# Properties predicted by machine learning for materials that may not exist

the a-SiO2/a-HfO2 heterostructure with a ternary oxide interlayer of 75 cation% Ba and 25 cation% Rb was studied in ML-r2SCAN (remark: a learned potential made the glass; this method failed a lab check; the HfO2 is largely crystalline), where its gate threshold voltage shift equals -1.555 V. Within ML-r2SCAN, the a-SiO2/a-HfO2 heterostructure with a ternary oxide interlayer of 75 cation% Pb and 25 cation% Tc (remark: a learned potential made the glass; this method failed a lab check; the HfO2 is largely crystalline) is found to have a gate threshold voltage shift of -0.723 V. Within ML-r2SCAN, the a-SiO2/a-HfO2 heterostructure with a ternary oxide interlayer of 75 cation% In and 25 cation% Yb (remark: a learned potential made the glass; this method failed a lab check; the HfO2 is largely crystalline) is found to have a gate threshold voltage shift of -0.156 V. the a-SiO2/a-HfO2 heterostructure with a ternary oxide interlayer of 75 cation% Sn and 25 cation% Mg was studied in ML-r2SCAN (remark: a learned potential made the glass; this method failed a lab check; the HfO2 is largely crystalline), where its gate threshold voltage shift equals -0.097 V. Within ML-r2SCAN, the a-SiO2/a-HfO2 heterostructure with a ternary oxide interlayer of 50 cation% La and 50 cation% Sm (remark: a learned potential made the glass; this method failed a lab check; the HfO2 is largely crystalline) is found to have a gate threshold voltage shift of -0.580 V. Within ML-r2SCAN, the a-SiO2/a-HfO2 heterostructure with a ternary oxide interlayer of 75 cation% Pa and 25 cation% V (remark: a learned potential made the glass; this method failed a lab check; the HfO2 is largely crystalline) is found to have a gate threshold voltage shift of -0.258 V. Within ML-r2SCAN, amorphous SiO2/HfO2 with an oxide layer of 50% La and 50% Ra, at 3.6×10¹⁴ cations/cm² (remark: a learned potential made the glass; this method failed a lab check; the HfO2 is largely crystalline) is found to have a gate threshold voltage shift of -0.917 V. the a-SiO2/a-HfO2 heterostructure with a ternary oxide interlayer of 50 cation% Na and 50 cation% Nb was studied in ML-r2SCAN (remark: a learned potential made the glass; this method failed a lab check; the HfO2 is largely crystalline), where its gate threshold voltage shift equals -1.029 V. Within ML-r2SCAN, the a-SiO2/a-HfO2 heterostructure with a ternary oxide interlayer of 75 cation% Cu and 25 cation% Tc (remark: a learned potential made the glass; this method failed a lab check; the HfO2 is largely crystalline) is found to have a gate threshold voltage shift of -0.360 V. Within ML-r2SCAN, the a-SiO2/a-HfO2 heterostructure with a ternary oxide interlayer of 50 cation% Dy and 50 cation% Ra (remark: a learned potential made the glass; this method failed a lab check; the HfO2 is largely crystalline) is found to have a gate threshold voltage shift of -0.767 V. amorphous SiO2/HfO2 with an oxide layer of 50% Nd and 50% Zr was studied in ML-r2SCAN (remark: a learned potential made the glass; this method failed a lab check; the HfO2 is largely crystalline), where its gate threshold voltage shift equals -0.350 V. Within ML-r2SCAN, the a-SiO2/a-HfO2 heterostructure with a ternary oxide interlayer of 50 cation% Mg and 50 cation% Tm (remark: a learned potential made the glass; this method failed a lab check; the HfO2 is largely crystalline) is found to have a gate threshold voltage shift of -0.286 V. Within ML-r2SCAN, an amorphous SiO2–HfO2 dielectric stack whose Gd–Sc–O interlayer contains 3.6×10¹⁴ cations per square centimetre (50% Gd and 50% Sc) (remark: a learned potential made the glass; this method failed a lab check; the HfO2 is largely crystalline) is found to have a gate threshold voltage shift of -0.297 V. the a-SiO2/a-HfO2 heterostructure with a ternary oxide interlayer of 75 cation% Li and 25 cation% In was studied in ML-r2SCAN (remark: a learned potential made the glass; this method failed a lab check; the HfO2 is largely crystalline), where its gate threshold voltage shift equals -0.760 V. the a-SiO2/a-HfO2 heterostructure with a ternary oxide interlayer of 75 cation% Lu and 25 cation% Ti was studied in ML-r2SCAN (remark: a learned potential made the glass; this method failed a lab check; the HfO2 is largely crystalline), where its gate threshold voltage shift equals -0.150 V. Within ML-r2SCAN, the a-SiO2/a-HfO2 heterostructure with a ternary oxide interlayer of 50 cation% Sr and 50 cation% Nd (remark: a learned potential made the glass; this method failed a lab check; the HfO2 is largely crystalline) is found to have a gate threshold voltage shift of -0.921 V. Within ML-r2SCAN, amorphous SiO2/HfO2 with an oxide layer of 75% Li and 25% Mg (remark: a learned potential made the glass; this method failed a lab check; the HfO2 is largely crystalline) is found to have a gate threshold voltage shift of -0.750 V. the amorphous SiO2/HfO2 interface with 10.9×10¹⁴ rhodium atoms per cm² added as an oxide layer was studied in ML-r2SCAN (remark: a learned potential made the glass; this method failed a lab check; the HfO2 is largely crystalline), where its gate threshold voltage shift equals -0.359 V. an amorphous SiO2/HfO2 stack with a layer of lead oxide was studied in ML-r2SCAN (remark: a learned potential made the glass; this method failed a lab check; the HfO2 is largely crystalline), where its gate threshold voltage shift equals -0.914 V. amorphous SiO2/HfO2 with an oxide layer of 75% Be and 25% Tm was studied in ML-r2SCAN (remark: a learned potential made the glass; this method failed a lab check; the HfO2 is largely crystalline), where its gate threshold voltage shift equals -0.036 V. Within ML-r2SCAN, the a-SiO2/a-HfO2 heterostructure with a ternary oxide interlayer of 75 cation% La and 25 cation% C (remark: a learned potential made the glass; this method failed a lab check; the HfO2 is largely crystalline) is found to have a gate threshold voltage shift of -0.615 V. the a-SiO2/a-HfO2 heterostructure with a ternary oxide interlayer of 75 cation% Tc and 25 cation% Zr was studied in ML-r2SCAN (remark: a learned potential made the glass; this method failed a lab check; the HfO2 is largely crystalline), where its gate threshold voltage shift equals -0.179 V. the a-SiO2/a-HfO2 heterostructure with a ternary oxide interlayer of 75 cation% Be and 25 cation% W was studied in ML-r2SCAN (remark: a learned potential made the glass; this method failed a lab check; the HfO2 is largely crystalline), where its gate threshold voltage shift equals 0.095 V. amorphous SiO2/HfO2 with an oxide layer of 75% Ta and 25% La was studied in ML-r2SCAN (remark: a learned potential made the glass; this method failed a lab check; the HfO2 is largely crystalline), where its gate threshold voltage shift equals -0.264 V.